Estimated by a model fitted to DFT

Task: estimate the ML-estimated DFT-HSE06 result for a Si_{Zr}-W_{Zr} pair in m-zirconia (remark: shallow levels aren't counted).
Answer: (−2/−3) charge transition level below the CBM 0.02 eV

Task: estimate the estimated DFT-HSE06 result for a Fe_{Hf}-Te_{O} pair in HZO (space group Pc) (ordered mixed crystal).
Answer: binding energy E_b (positive = bound) for (Fe_{Hf}-Te_{O})′′ from Fe_{Hf}′′ + Te_{O}× 1.13 eV

Task: estimate the estimated DFT-HSE06 result for a V_{N}-Liᵢ pair in hexagonal gallium nitride.
Answer: binding energy E_b (positive = bound) for (V_{N}-Liᵢ)• from V_{N}× + Liᵢ• 0.51 eV

Q: What does ML-DFT-HSE06 give for a Be_{Hf}-Sn_{Hf} pair in monoclinic hafnium oxide (remark: shallow levels aren't counted)?
A: The (−2/−4) charge transition level above the VBM is 4.74 eV.

Q: What does surrogate DFT-r2SCAN give for As migration by the interstitial mechanism in Al2O3 (space group C2/m) (θ-phase, charge +5)?
A: The migration barrier is 2.42 eV.

Q: What does ML-DFT-HSE06 give for Sn on Ti's site next to interstitial Cr in anatase TiO2 (space group I41/amd)?
A: The binding energy E_b (positive = bound) for (Sn_{Ti}-Crᵢ)•• from Sn_{Ti}× + Crᵢ•• is 0.05 eV.

Task: estimate the estimated DFT-HSE06 result for C on Si's site next to interstitial H in HfSiO4 (space group I41/amd) (remark: shallow levels aren't counted).
Answer: (+1/−1) charge transition level above the VBM 4.58 eV

Q: What does estimated DFT-HSE06 give for Al on Ga's site next to K on Zn's site in InGaZnO4 (space group P2/m) (an ordered alloy)?
A: The binding energy E_b (positive = bound) for Fermi energy at the valence band edge is 0.14 eV.

Task: estimate the ML-DFT-HSE06 result for a Te_{As}-Ti_{Ga} pair in zinc-blende gallium arsenide.
Answer: binding energy E_b (positive = bound) for (Te_{As}-Ti_{Ga})• from Te_{As}• + Ti_{Ga}× 0.15 eV

Task: estimate the ML-estimated DFT-HSE06 result for a V_{Si}-Nᵢ pair in alpha-quartz silica.
Answer: binding energy E_b (positive = bound) for (V_{Si}-Nᵢ)•• from V_{Si}× + Nᵢ•• 4.36 eV

Q: What does estimated DFT-HSE06 give for an In_{W}-N_{S} pair in tungstenite (tungsten disulfide) (space group P6₃/mmc)?
A: The binding energy E_b (positive = bound) for neutral pair from neutral constituents is 0.24 eV.

Task: estimate the surrogate DFT-HSE06 result for Mg on Si's site next to Zn on C's site in 4H-SiC (space group P63mc).
Answer: binding energy E_b (positive = bound) for Fermi energy at the conduction band edge -2.1 eV

Task: estimate the ML-DFT-r2SCAN result for migration of the germanium interstitial in tetragonal tin monoxide (space group P4/nmm) (2+ charge state).
Answer: migration barrier 0.88 eV

Task: estimate the ML-estimated DFT-HSE06 result for migration of the carbon interstitial in wurtzite aluminum nitride (space group P6₃mc) (neutral charge state).
Answer: migration barrier 1.84 eV

Task: estimate the estimated DFT-HSE06 result for a B_{Sc}-La_{Sc} pair in bixbyite scandium oxide (remark: shallow levels aren't counted).
Answer: (−2/−4) charge transition level below the CBM 0.01 eV

Q: What does surrogate DFT-HSE06 give for a C_{O}-Fᵢ pair in hexagonal lanthanum oxide?
A: The binding energy E_b (positive = bound) for (C_{O}-Fᵢ)′′′ from C_{O}′′ + Fᵢ′ is -0.03 eV.

Q: What does surrogate DFT-HSE06 give for a S_{Si}-Sn_{Ge} pair in zinc-blende SiGe (ordered mixed crystal) (remark: shallow levels aren't counted)?
A: The (+2/+1) charge transition level above the VBM is 0.44 eV.

Task: estimate the surrogate DFT-HSE06 result for migration of the gallium interstitial in diamond-cubic carbon (space group Fd-3m) (3+ charge state).
Answer: migration barrier 2.39 eV

Task: estimate the surrogate DFT-HSE06 result for an Ag_{Si}-In_{Si} pair in diamond cubic silicon (space group Fd-3m).
Answer: binding energy E_b (positive = bound) for Fermi energy at the valence band edge 1.41 eV

Q: What does ML-DFT-HSE06 give for Al on Ge's site next to In on Ge's site in diamond-cubic Ge (space group Fd-3m)?
A: The binding energy E_b (positive = bound) for (Al_{Ge}-In_{Ge})′′ from Al_{Ge}′ + In_{Ge}′ is -0.64 eV.

Q: What does surrogate DFT-r2SCAN give for V_{Ga}-mediated B_{Ga} diffusion in zinc-blende gallium antimonide (space group F-43m) (1+ charge state)?
A: The migration barrier is 2.02 eV.

Q: What does ML-predicted DFT-HSE06 give for a B_{In}-Fe_{In} pair in bixbyite indium oxide?
A: The binding energy E_b (positive = bound) for Fermi energy at the conduction band edge is 0.04 eV.

Q: What does ML-estimated DFT-HSE06 give for a Mg_{Si}-Niᵢ pair in zircon-type ZrSiO₄ (remark: shallow levels aren't counted)?
A: The (−1/−2) charge transition level above the VBM is 4.56 eV.

Task: estimate the ML-DFT-HSE06 result for a Sn_{Ga}-Liᵢ pair in β-gallium oxide (space group C2/m) (remark: shallow levels aren't counted).
Answer: (+2/0) charge transition level above the VBM 4.13 eV

Task: estimate the estimated DFT-HSE06 result for a Be_{W}-Ta_{W} pair in 2H-tungsten diselenide (space group P6₃/mmc).
Answer: binding energy E_b (positive = bound) for (Be_{W}-Ta_{W})′′ from Be_{W}′ + Ta_{W}′ -0.18 eV

Q: What does ML-DFT-HSE06 give for Mg on Ce's site next to interstitial Co in ceria (CeO2) (space group Fm-3m) (remark: shallow levels aren't counted)?
A: The (0/−1) charge transition level above the VBM is 2.75 eV.

Task: estimate the ML-DFT-HSE06 result for a N_{O}-P_{Zn} pair in wurtzite zinc oxide.
Answer: binding energy E_b (positive = bound) for neutral pair from neutral constituents 2.59 eV

Q: What does estimated DFT-HSE06 give for a La_{Ge}-S_{O} pair in rutile germanium dioxide (space group P4₂/mnm) (remark: shallow levels aren't counted)?
A: The (+3/+1) charge transition level above the VBM is 1.26 eV.

Task: estimate the estimated DFT-HSE06 result for a Lu_{Zn}-N_{S} pair in cubic zinc sulfide.
Answer: binding energy E_b (positive = bound) for (Lu_{Zn}-N_{S})× from Lu_{Zn}• + N_{S}′ 0.94 eV

Task: estimate the surrogate DFT-HSE06 result for interstitial Fe next to interstitial Li in ZnTe (space group F-43m) (remark: shallow levels aren't counted).
Answer: (+2/+1) charge transition level above the VBM 0.55 eV

Task: estimate the ML-DFT-r2SCAN result for V_{As}-mediated Si_{As} diffusion in ordered zinc-blende InGaAs₂ (space group P-4m2) (neutral charge state).
Answer: migration barrier 2.34 eV

Q: What does ML-estimated DFT-HSE06 give for a complex of tin-site gallium and the vanadium interstitial in rutile tin dioxide (space group P4₂/mnm) (remark: shallow levels aren't counted)?
A: The (+1/0) charge transition level below the CBM is 0.05 eV.